| crystal | space group | functional | conduction-band effective mass [m₀] |
|---|---|---|---|
| NbOI<sub>3</sub> (niobium oxide triiodide) | #113 | ML-r2SCAN+rVV10 | 3.9 |
| LaAu(CO<sub>3</sub>)<sub>2</sub> | #15 | ML-r2SCAN meta-GGA | 1.54 |
| Si<sub>2</sub>Ag<sub>6</sub>Ge<sub>2</sub>O<sub>11</sub> | #122 | ML-r2SCAN meta-GGA | 0.40 |
| ThSiC<sub>2</sub> | #61 | ML-r2SCAN meta-GGA | 1.00 |
| Rb<sub>2</sub>PtTeSe | #44 | ML-r2SCAN+rVV10 | 0.63 |
| Ga4Te3Se3 | Cm | ML-r2SCAN+rVV10 | 0.268 |
| Rb2Nb4S11 | Imma | ML-r2SCAN meta-GGA | 1.90 |
| C8H11N5O3 | P-1 | ML-r2SCAN meta-GGA | 6.9 |